## Ge20Se26S13 in P1
ML-r2SCAN meta-GGA results
r2SCAN electronic dielectric constant: 5.75

## NbCuO3F in #2, (1-10) facet, from the bulk band edges
ML-r2SCAN meta-GGA results
VBM depth below vacuum: 7.23 eV

## SnBaCs2Se4 in #121
ML-r2SCAN+rVV10 results
hole effective mass mp*: 1.60 mₑ

## Li4Zn6S7O in P-42m
ML-QSGW results
estimated energy band gap: 4.90 eV

## OsMo2Si2 in #58, (221) facet
ML-r2SCAN meta-GGA results
work function φ: 4.71 eV

## Cu4Cr2MgBa2S9 in #31
ML-r2SCAN+rVV10 results
hole effective mass mp*: 2.46 mₑ

## C16H10S2 in #2
ML-r2SCAN+rVV10 results
electron band mass: 3.1 mₑ

## LaHoGa2Ge2Pd2 in #123
ML-r2SCAN meta-GGA results
free-carrier plasma frequency: 4.35 eV